| compound | symmetry | system | method | remark | E(0/−1) - E<sub>VBM</sub> [eV] |
|---|---|---|---|---|---|
| GaTa<sub>7</sub>O<sub>19</sub> | P-6c2, no. 188 | titanium dopant on a tantalum site (Ti<sub>Ta</sub>) | ML-r2SCAN with HSE06 band edges | further charges may be stable | 1.0 |
| Mg2AlGe2P5 | P21 | V on Mg's site | ML-r2SCAN with HSE06 band edges | further charges may be stable | 2.2 |
| InSb (indium monoantimonide) | F-43m, no. 216 | magnesium dopant on an indium site (Mg<sub>In</sub>) | ML-HSE06 | further charges may be stable | 0.0 |
| BaZnGaF<sub>7</sub> | P2<sub>1</sub>/c, no. 14 | oxygen dopant on a fluorine site (O<sub>F</sub>) | ML-HSE06 | further charges may be stable | 3.1 |
| In<sub>2</sub>AsP | R3m, no. 160 | carbon dopant on a phosphorus site (C<sub>P</sub>) | ML-HSE06 | further charges may be stable | 0.0 |
| Cd<sub>4</sub>ZnS<sub>5</sub> | R3m, no. 160 | nitrogen dopant on a sulfur site (N<sub>S</sub>) | ML-r2SCAN with HSE06 band edges | further charges may be stable | 0.6 |
| Ba<sub>3</sub>P<sub>2</sub>Te<sub>6</sub> | R-3c, no. 167 | germanium dopant on a phosphorus site (Ge<sub>P</sub>) | ML-r2SCAN with HSE06 band edges | further charges may be stable | 0.5 |
| Ta<sub>2</sub>Si<sub>6</sub>PSe<sub>3</sub>S<sub>19</sub> | P-1, no. 2 | bismuth dopant on a sulfur site (Bi<sub>S</sub>) | ML-HSE06 | further charges may be stable | 1.1 |
| Sr<sub>3</sub>WO<sub>6</sub> (tristrontium tungstate) | P2<sub>1</sub>/c, no. 14 | interstitial hydrogen atom (H<sub>i</sub>) | ML-DD-RSH-CAM | further charges may be stable | 5.5 |
| Er3CuSnS7 | P63 | In on Sn's site | ML-r2SCAN with HSE06 band edges | further charges may be stable; 4f levels left out | 0.3 |
| K<sub>8</sub>SnSb<sub>4</sub> | Fd-3m, no. 227 | vanadium dopant on an antimony site | ML-DD-RSH-CAM | further charges may be stable | 1.4 |
| BaGa<sub>4</sub>O<sub>7</sub> | Pmn2<sub>1</sub>, no. 31 | potassium dopant on a barium site (K<sub>Ba</sub>) | ML-DD-RSH-CAM | further charges may be stable | 2.3 |
| SrBiCuS<sub>3</sub> | Pnma, no. 62 | sulfur vacancy (V<sub>S</sub>) | ML-r2SCAN+rVV10 with HSE06 band edges | further charges may be stable | 1.5 |
| PdBaS<sub>3</sub> | C2/m, no. 12 | fluorine dopant on a sulfur site (F<sub>S</sub>) | ML-r2SCAN+rVV10 with HSE06 band edges | further charges may be stable | 0.8 |
| Al<sub>5</sub>P<sub>3</sub>S<sub>3</sub> | Pmm2, no. 25 | phosphorus on the sulfur site (P<sub>S</sub>) | ML-r2SCAN+rVV10 with HSE06 band edges | further charges may be stable | 0.9 |
| Ag<sub>2</sub>GaAlSe<sub>2</sub>O<sub>2</sub> | C2, no. 5 | gallium vacancy (V<sub>Ga</sub>) | ML-HSE06 | further charges may be stable | 0.7 |
| WMoS<sub>4</sub> | Amm2, no. 38 | niobium dopant on a tungsten site (Nb<sub>W</sub>) | ML-DD-RSH-CAM | further charges may be stable | 0.1 |
| Ga<sub>2</sub>O<sub>3</sub> (gallium sesquioxide) | C2/m, no. 12 | iron dopant on a gallium site (Fe<sub>Ga</sub>) | ML-HSE06 | further charges may be stable | 3.6 |
| YSi<sub>4</sub>As<sub>4</sub>P<sub>3</sub>Os<sub>4</sub> | P-1, no. 2 | phosphorus vacancy (V<sub>P</sub>) | ML-DD-RSH-CAM | further charges may be stable | 0.6 |
| BaGe(PO4)2 | C2/m | As on Ge's site | ML-HSE06 | further charges may be stable | 3.7 |
| KCuPu<sub>2</sub>S<sub>4</sub> | P-3m1, no. 164 | potassium on the plutonium site (K<sub>Pu</sub>) | ML-r2SCAN with HSE06 band edges | further charges may be stable | 0.2 |
| Sb2Se3 | C2/m | Mg on Sb's site | ML-r2SCAN+rVV10 with HSE06 band edges | further charges may be stable | 0.0 |
| Rb<sub>2</sub>Mg<sub>2</sub>S<sub>3</sub> | C2/m, no. 12 | sulfur vacancy (V<sub>S</sub>) | ML-DD-RSH-CAM | further charges may be stable | 4.8 |
| tetragonal NH<sub>4</sub>I | - | aluminum dopant on a hydrogen site (Al<sub>H</sub>) | ML-DD-RSH-CAM | further charges may be stable | 4.9 |
| monoclinic LuPO4 | P2/c | lutetium-on-phosphorus antisite | ML-HSE06 | further charges may be stable | 1.8 |
| ScAlCO | P6<sub>3</sub>mc, no. 186 | fluorine dopant on an oxygen site (F<sub>O</sub>) | ML-HSE06 | further charges may be stable | 2.3 |
| Ca2BiVO6 | Cmc21 | interstitial H | ML-HSE06 | further charges may be stable | 3.6 |
| Al<sub>2</sub>BiAs | I-42d, no. 122 | oxygen dopant on an arsenic site (O<sub>As</sub>) | ML-r2SCAN+rVV10 with HSE06 band edges | further charges may be stable | 0.6 |
| MgTiO<sub>3</sub> (magnesium titanium trioxide) | R-3, no. 148 | carbon dopant on an oxygen site (C<sub>O</sub>) | ML-r2SCAN with HSE06 band edges | further charges may be stable | 3.2 |
| CuZnGaSe<sub>3</sub> | Cm, no. 8 | aluminum dopant on a zinc site (Al<sub>Zn</sub>) | ML-r2SCAN with HSE06 band edges | further charges may be stable | 1.5 |
| Ag<sub>3</sub>Sn<sub>2</sub>Ge<sub>3</sub>P<sub>6</sub> | I-43m, no. 217 | carbon dopant on a phosphorus site (C<sub>P</sub>) | ML-r2SCAN with HSE06 band edges | further charges may be stable | 0.0 |
| La<sub>3</sub>BeAlS<sub>7</sub> | P6<sub>3</sub>, no. 173 | iron dopant on a beryllium site (Fe<sub>Be</sub>) | ML-r2SCAN with HSE06 band edges | further charges may be stable | 2.6 |